Estimates, from a fitted model

ML-estimated thermal conductivity [W/(m K)]:
Cs3 Mo6 O30 P4 Y3 | 2.5
Fe2 K1 Te3 | 2.0
Zn0.48Be0.52Se | 9
Ca2 Cl4 Cr1 Cu1 O20 | 1.7
Ba1 F3 Rb1 | 1.9
C1 F1 K1 Mg1 O3 | 2.4
Fe1 Gd3 O6 | 3.6
Al2TlInS5 | 0.8
Cu1 O4 Tl2 | 2.7
Ag3 Br1 Cl4 Pd1 | 0.40
B1 O4 V1 | 11
F6 S1 Si2 | 2.8
Rb0.4Cs0.6Ga2Ag3Te5 | 0.31
NaBiTe1.8S0.2 | 0.50
LiY0.25Lu0.75F4 | 3.8
H2 O6 Te1 Zr1 | 4.0
Ca1 Na1 Sb1 | 2.2
Ni10.92O0.08As8 | 13
Ag1 H1 | 3.5
Ba1 Ge1 S4 Tl2 | 0.61
SiAg3Se4 | 0.30
Mg2 O1 (Pn-3m, cubic) | 56
Ga5 O12 Yb3 | 5.9
Cs3Rb2LiBi3Br15 | 0.23